Properties predicted by machine learning for possibly hypothetical materials:

AlBiTiO5 [Pnma]; ML-r2SCAN+rVV10; formation energy: -2.72 eV per atom
CrMnSe<sub>4</sub>V [Cm]; ML-r²SCAN; formation energy: -0.91 eV per atom
IrLa<sub>3</sub>Sb [Pnma]; ML-r2SCAN+rVV10; formation energy: -1.04 eV per atom
CoCrGaRu [P-3m1]; ML-GGA-PBEsol; formation energy: -0.10 eV per atom
Na5LiSn2CO9 [R-3m]; ML-HSE; formation energy: -1.69 eV per atom
H<sub>18</sub>N<sub>10</sub>Ni<sub>8</sub>S<sub>2</sub> [P-1]; ML-r2SCAN+rVV10; formation energy: -0.21 eV per atom
Zr8Ti7N14 [P-1]; ML-r²SCAN; formation energy: -1.87 eV per atom
Zr5RhAs3 [P63/mcm]; ML-r²SCAN; formation energy: -1.06 eV per atom
Ca<sub>2</sub>S<sub>3</sub>TeZn<sub>2</sub> [C2]; ML-r2SCAN+rVV10; formation energy: -1.41 eV per atom
Bi<sub>12</sub>Ca<sub>5</sub>GaZn<sub>12</sub> [P-31m]; ML-HSEsol; formation energy: -0.29 eV per atom
YTa15Ir48 [Fmm2]; ML-r²SCAN; formation energy: -0.61 eV per atom
Bi<sub>2</sub>Ir<sub>2</sub>O<sub>5</sub>Os<sub>5</sub> [P-1]; ML-r2SCAN+rVV10; formation energy: -0.60 eV per atom